ML-r2SCAN predicts that the crystalline W3Nb–a-Al2O3 interface (remark: a learned potential made the glass) has a unrelaxed work of separation of 2.69 J/m².

ML-RPBE gives Ti2GeC(0001) surface (space group No. 194) an adsorption energy of C by RPBE of 1.23 eV.

ML-HSE06 with spin–orbit coupling gives the InAsP (P fraction 0.75)/AlAsSb (Sb fraction 0.4375) interface on a (001) ZnTe substrate (remark: this method failed a lab check) an electron barrier from the first layer into the second of 0.71 eV.

ML-r2SCAN gives YTaB4(100) surface (space group No. 65) a surface energy of 2.76 J/m².